Throughout this document, values are a machine-learned model's estimates of what the named functional would produce, not calculations or measurements. Some random noise has been added.

The ML-r²SCAN bulk-to-interface segregation energy for the V3Pd/silicon(110) heterointerface hosting Sc at an interstitial site (remark: an idealized interface) is -2.2 eV.
For a system consisting of the defect in α-Ge made by adding the Au interstitial to a cluster of four In substituted next to a vacancy, the ML-HSE06 attachment energy (one extra neutral interstitial joining a neutral cluster, positive if bound) is 2.53 eV.
Evaluating the total association energy (energy released when the vacancy and all dopants come together, all species neutral) for a vacancy whose nearest neighbours include two Zn and one Se in Ge with ML-HSE06 gives 4.11 eV.
Here the relaxed adhesion energy (work per area to split the interface, minimized over which surface keeps the impurity) for strontium(001) deposited over F at an areal density of 2.9 nm^-2 on lanthanum scandate (100) (remark: not checked against measurements) is given by ML-r²SCAN as 1.0 J/m².
The ML-r²SCAN value of the interfacial dopant segregation energy for the C interstitial at the interface that silicon(111) forms with niobium trialuminide (remark: an idealized interface) is -2.50 eV.
With ML-HSE06, the pair binding energy (neutral pair from neutral constituents, isolated defects minus complex) for Pd replacing Ge paired with Sn replacing Ge in zinc-blende Si<sub>0.5</sub>Ge<sub>0.5</sub> (F-43m, #216, ordered arrangement of the alloy atoms) is 0.5 eV.
Within ML-HSE06, the binding energy of the complex (neutral defects, energy released on pairing) for the Y_B-Co_i complex in BN (F-43m, cubic) comes to about 0.67 eV.
Here the binding energy of the complex (neutral defects, positive = bound) for the cobalt–zinc complex (Co(i)–Zn(Ge)) in germanium is given by ML-HSE06 as 1.4 eV.
As for C on a host lattice site sitting between the Pd5In3 film and the silicon(111) surface (remark: an idealized interface), the segregation energy per atom (most stable interface position minus a position inside the semiconductor) with ML-r²SCAN comes out at about -0.9 eV.
